Estimated by a model fitted to DFT

According to estimated r²SCAN+rVV10, the ZnTe(110) (F-43m)/InN(11-20) (P6$_{3}$mc) interface has an interface separation energy of 0.95 J/m2.

According to estimated r²SCAN+rVV10, the Ti$_{3}$AlC(100) (Pm-3m)/Ba$_{2}$PdF$_{6}$(100) (Cmce) interface (remark: this method failed a lab check: work of separation) has an interface separation energy of 1.94 J/m2.

At the estimated r²SCAN+rVV10 level, the SrSn$_{2}$As$_{2}$(0001) (R-3m)/Ge$_{2}$Sb$_{2}$Te$_{5}$(0001) (P-3m1) interface (remark: this method failed a lab check: work of separation) shows an interface separation energy of 0.43 J/m2.

At the estimated r²SCAN+rVV10 level, Pa-3 PdAs2(100) on R-3m NiCl2(0001) (remark: this method failed a lab check: work of separation) shows an interface separation energy of 0.25 J/m2.

At the estimated r²SCAN+rVV10 level, the Cu$_{3}$Al(021) (Pmmn)/InSe(0001) (P6$_{3}$/mmc) interface (remark: this method failed a lab check: work of separation) shows an interface separation energy of 0.49 J/m2.

At the estimated r²SCAN+rVV10 level, the Co(0001) (P6$_{3}$/mmc)/Sc$_{3}$InN(111) (Pm-3m) interface shows an interface separation energy of 3.85 J/m2.

At the estimated r²SCAN+rVV10 level, Pmn21 Ag3PS4(010) on Pc Ag2ZnSiS4(010) shows an interface separation energy of 0.67 J/m2.

According to estimated r²SCAN+rVV10, the CuAu$_{3}$(110) (Pm-3m)/HoTe(100) (Fm-3m) interface has an interface separation energy of 1.96 J/m2.

According to estimated r²SCAN+rVV10, the BP(100) (F-43m)/AgInO$_{2}$(01-12) (R-3m) interface has an interface separation energy of 2.01 J/m2.

According to estimated r²SCAN+rVV10, the LaH$_{2}$(111) (Fm-3m)/ScVO$_{4}$(100) (I4$_{1}$/amd) interface (remark: this method failed a lab check: work of separation) has an interface separation energy of 1.77 J/m2.

At the estimated r²SCAN+rVV10 level, the NaCl(100) (Fm-3m)/BeTe(110) (F-43m) interface shows an interface separation energy of 0.2 J/m2.

At the estimated r²SCAN+rVV10 level, the Pd$_{7}$Se$_{4}$(100) (P2$_{1}$2$_{1}$2)/La$_{4}$Ti$_{3}$O$_{12}$(10-14) (R-3) interface (remark: this method failed a lab check: work of separation) shows an interface separation energy of 1.06 J/m2.

At the estimated r²SCAN+rVV10 level, the Ni(111)–Cu$_{2}$O(111) interface (remark: this method failed a lab check: a work of adhesion's change between two substrates) shows a work of interfacial separation per unit area of 2.39 J/m2.

At the estimated r²SCAN+rVV10 level, the Sc$_{3}$InN(100) (Pm-3m)/Os(0001) (P6$_{3}$/mmc) interface shows an interface separation energy of 3.75 J/m2.

At the estimated r²SCAN+rVV10 level, Pm-3m Ti3InN(110) on P4/mbm Nb3Si2(110) shows an interface separation energy of 4.3 J/m2.

At the estimated r²SCAN+rVV10 level, Im-3m V(110) on Fm-3m Pb(111) shows an interface separation energy of 2.41 J/m2.

According to estimated r²SCAN+rVV10, the ScGe(111) (Cmcm)/RbI(110) (Fm-3m) interface (remark: this method failed a lab check: work of separation) has an interface separation energy of 0.36 J/m2.

At the estimated r²SCAN+rVV10 level, Pm-3m CoAl(111) on Fm-3m LaH2(111) shows an interface separation energy of 3.48 J/m2.

At the estimated r²SCAN+rVV10 level, P6/mmm YSi2(10-10) on P4/mbm Hf3Ge2(111) shows an interface separation energy of 2.9 J/m2.

At the estimated r²SCAN+rVV10 level, the BeSe(110) (F-43m)/Ba$_{4}$As$_{2}$O(101) (I4/mmm) interface shows an interface separation energy of 0.68 J/m2.

At the estimated r²SCAN+rVV10 level, Im-3m Cr(100) on Ia-3 Dy2O3(110) (remark: this method failed a lab check: work of separation) shows an interface separation energy of 1.87 J/m2.

At the estimated r²SCAN+rVV10 level, the CoB(001) (Pnma)/LaZn(110) (Pm-3m) interface shows an interface separation energy of 3.59 J/m2.

At the estimated r²SCAN+rVV10 level, the TlSbTe$_{2}$(0001) (R-3m)/CdSe(0001)A (P6$_{3}$mc) interface shows an interface separation energy of 0.28 J/m2.

At the estimated r²SCAN+rVV10 level, the Ta(111) (Im-3m)/PbTe(111) (Fm-3m) interface (remark: this method failed a lab check: work of separation) shows an interface separation energy of 2.46 J/m2.

According to estimated r²SCAN+rVV10, P6/mmm SrPd5(10-10) on I4/mmm MoSi2(101) has an interface separation energy of 3.93 J/m2.

According to estimated r²SCAN+rVV10, the Ni$_{3}$C(10-14) (R-3c)/BaS$_{3}$(001) (P-42$_{1}$m) interface (remark: this method failed a lab check: work of separation) has an interface separation energy of 2.27 J/m2.

According to estimated r²SCAN+rVV10, the CuZn(110)–CaMoO$_{4}$(112) interface (remark: this method failed a lab check: a work of adhesion's change between two substrates) has a work of interfacial separation per unit area of 0.52 J/m2.

According to estimated r²SCAN+rVV10, R32 Ni3S2(10-11) on I-42d AgGaS2(101) (remark: this method failed a lab check: work of separation) has an interface separation energy of 0.68 J/m2.

At the estimated r²SCAN+rVV10 level, Re(0001) on BaF2(111) (fluorite structure) (remark: this method failed a lab check: a work of adhesion's change between two substrates) shows a work of interfacial separation per unit area of 0.67 J/m2.

At the estimated r²SCAN+rVV10 level, the SiO$_{2}$(10-11) (P3$_{2}$21)/RbCl(100) (Fm-3m) interface shows an interface separation energy of 0.85 J/m2.

According to estimated r²SCAN+rVV10, Pnnm CuSe2(010) on P4/nmm SmSF(001) (remark: this method failed a lab check: work of separation) has an interface separation energy of 0.39 J/m2.

According to estimated r²SCAN+rVV10, Fd-3m PrPt2(111) on I4/mcm Hf2Si(001) has an interface separation energy of 3.67 J/m2.